The (110) surface of CdInF5 (space group C2/c) was studied in ML-r2SCAN meta-GGA, where its ionization energy equals 9.27 eV.
Within ML-r2SCAN+rVV10, the Tl2ZrO3 (101) surface (space group Pnma, orthorhombic) is found to have an ionization energy of 4.82 eV.